These calculated values have been blurred a little, so none is exact

Calculations on a complex of a F atom occupying an O site and Ti replacing a Zr atom in monoclinic ZrO2 with approximate HSE06 yield a binding energy of the neutral pair of 1.75 eV.
With approximate HSE06, we obtain for O substituting for N next to Si occupying one Ga site in wurtzite GaN [P63mc] a pair binding energy for a Fermi level at the conduction band's bottom of -0.9 eV.
With approximate HSE06, we obtain for the first-neighbour pair formed by a single Al atom replacing Si and substitutional Sb on the Si site in silicon a charge-conserving binding energy for Al_Si(-1) + Sb_Si(+1) → Al_Si–Sb_Si(0) of 1.1 eV.
With approximate HSE06, we obtain for a complex of the Al vacancy and a H atom at an interstitial site in α-Al2O3 (remark: the host may rearrange around v_Al–H_i(+2); the host may rearrange around v_Al–H_i(+1)) a E(+2/+1) − E_VBM of 0.42 eV.